Estimates, from a fitted model

For each compound: ML-estimated elastic modulus [GPa]; ML-estimated volume per atom [Å³]; ML-estimated Vickers hardness H_V [GPa]; ML-estimated formation enthalpy [eV/at.]; ML-estimated rigidity modulus [gigapascals]
Fe0.95Ni0.05 191, 11.8, 2.61, 0.02, 73
Y2SnC 125, 22, 3.42, -0.73, 51
Mo3AlSBr 108, 18.1, 5.1, -0.54, 41.8
La0.21Lu2.79TaO7 215, 12.9, 9.8, -3.67, 86
Ta0.54Al0.072Fe0.37Si0.018 271, 14.9, 12.0, -0.21, 102
Mn3NO 202, 11.0, 9.2, -0.93, 82
CLi2Sr 49.1, 18.4, 2.62, 0.09, 19.9
BaAlCrSiO6 171, 12.2, 11.5, -3.11, 67
CuPdRhS4 85, 17.1, 3.84, -0.46, 32.2
Br6Si (Cmcm, No. 63) 9.8, 35, 0.62, -0.70, 3.80
CsFe4Sb12 116, 24, 4.12, -0.13, 48.4
TlBr0.9I0.1 23.5, 33, 0.159, -0.86, 8.9
Ti0.65Ta0.11V0.204Nb0.036C 466, 10.3, 32.1, -0.86, 196
K3TaAgSbS6 32.1, 26, 1.16, -1.00, 12.7
Ti0.1Zr0.9B2 515, 10.1, 22.4, -1.06, 233
La0.05Cr1.95O3 294, 9.8, 23.8, -2.38, 119
VNbW 182, 16.0, 5.3, -0.04, 67
Ti0.9W0.1C 480, 10.4, 31.4, -0.92, 201
TaSbRh2O8 248, 11.2, 12.7, -1.77, 97
TaN0.099C0.891 499, 11.0, 23.3, -0.76, 211
Li16Mn6Ge7 79, 15.3, 3.41, -0.31, 33.2
Ni0.9Pt0.1 (Fm-3m, No. 225) 224, 11.4, 1.47, -0.06, 85
CeGdHg3 62, 25, 1.42, -0.56, 23.3
Ti2Zr3Ta2N3 269, 14.6, 9.9, -1.25, 105
Ti0.96Ge0.04 127, 17.3, 2.73, -0.11, 48.7
Ta2AlTe 126, 19.5, 5.2, -0.32, 48.6
Zr3Ti2Si4N 278, 15.4, 11.8, -1.14, 114
YbFeNiAs2 104, 16.3, 5.0, -0.71, 38.9
GdNi1.9Fe1.1 105, 15.4, 4.24, -0.27, 39.3
Fe4NiSb12 146, 21, 4.91, -0.11, 59
Sn1.6Si0.4O4 261, 11.2, 13.2, -2.16, 101
Ti6AlSiPd4 171, 15.4, 7.3, -0.68, 63